Output of a DFT surrogate for known or invented materials (not first-principles results)

[ML-r2SCAN] TiMg2 (space group No. 129): maximum Drude plasma frequency = 4.49 eV
[ML-r2SCAN] Sc4Rh2AgAl (space group No. 166): maximum Drude plasma frequency = 4.32 eV
[ML-r2SCAN] La3As8IrRu4Rh14 (space group No. 4): maximum Drude plasma frequency = 2.26 eV
[ML-r2SCAN] Li7ZnIn2Si (space group No. 10): maximum Drude plasma frequency = 5.25 eV
[ML-r2SCAN] CaAu8Zn2 (space group No. 12): maximum Drude plasma frequency = 5.84 eV
[ML-r2SCAN] La2YMg5 (space group No. 139): maximum Drude plasma frequency = 3.15 eV
[ML-r2SCAN] Ti2MgNiZn2Al2 (space group No. 115): maximum Drude plasma frequency = 3.30 eV
[ML-r2SCAN] Mn2SbAu (space group No. 15): maximum Drude plasma frequency = 3.65 eV